Estimated by a model fitted to DFT

[estimated HSE06] monoclinic HfO2 (P21/c), Sn on Hf's site next to interstitial N: defect-pair binding energy for Sn_Hf(0) + N_i(-3) → Sn_Hf–N_i(-3) = 0.41 eV
[surrogate r2SCAN] SiC (P63mc), Hf(i) carrying total charge +2, 4H: activation energy for migration = 2.31 eV
[ML-HSE06] diamond cubic Si (Fd-3m), Ag on Si's site next to In on Si's site (remark: shallow levels aren't counted): charge transition level (+1/0) below the conduction band minimum = 0.97 eV
[ML-estimated HSE06] germanium, interstitial Cl next to interstitial Na: charge-neutral pair binding energy = 0.43 eV
[surrogate HSE06] orthorhombic Si2N2O, C on N moving with a neighbouring V_N carrying total charge +2: kinetic barrier to long-range diffusion = 4.05 eV
[surrogate HSE06] β-Si3N4 (P63/m), nearest-neighbour pair of substitutional Se on the N site and the Ga-on-Si substitution (remark: shallow levels aren't counted): +1/0 level below the conduction band minimum = 5.61 eV
[ML-predicted HSE06] tetragonal SrTiO3, substitutional Cd on the Sr site in the first coordination shell of an interstitial Ni atom (remark: shallow levels aren't counted): +2/+1 thermodynamic level (from VBM) = 1.87 eV
[ML-estimated HSE06] α-Al2O3 (R-3c), Fe on Al's site next to S on O's site (remark: shallow levels aren't counted): transition level below conduction band (+3/+2) = 7.29 eV
[ML-HSE06] hexagonal GaN, nearest-neighbor pair of a F_i interstitial and hafnium in place of one gallium atom: binding energy (positive if they attract) (Hf_Ga(+1) + F_i(-1) → Hf_Ga–F_i(0)) = 1.03 eV
[ML-predicted HSE06] InGaZnO4 (P2/m), As substituting for Ga next to a Ga_Zn substitution, an ordered alloy: energy lowering upon pairing, As_Ga(0) + Ga_Zn(+1) → As_Ga–Ga_Zn(+1) = 0.13 eV
[ML-predicted HSE06] zinc-blende CdTe, Ag_Cd-I_Te pair: E_B (neutral) = 1.86 eV
[ML-HSE06] monoclinic Ga2O3, Ca on Ga's site next to Sn on Ga's site (remark: shallow levels aren't counted): CBM-referenced depth of ε(+1/0) = 3.7 eV
[ML-HSE06] rutile SnO2, phosphorus at an oxygen site next to a potassium interstitial: binding energy (positive if they attract) (P_O(+5) + K_i(+1) → P_O–K_i(+6)) = -1.35 eV
[ML-HSE06] zinc-blende GaAs, As on Ga's site next to Be on Ga's site: binding energy for E_F pinned at the conduction band's bottom = 0.07 eV
[ML-HSE06] Hf0.5Zr0.5O2 in hafnia's polar orthorhombic form, with Hf and Zr in alternate (001) planes, Sc_Hf substitution paired with an Y_Hf substitution (remark: shallow levels aren't counted): transition level above valence band (+1/0) = 0.56 eV
[estimated HSE06] bixbyite In2O3 (Ia-3), W on In's site next to interstitial C (remark: shallow levels aren't counted): (+2/+1) level measured from the valence band maximum = 2.44 eV